Surrogate-model predictions for known or invented materials

Task: estimate the ML-r2SCAN meta-GGA result for La6IrB2 (Amm2).
Answer: transverse sound speed 1.38 km/s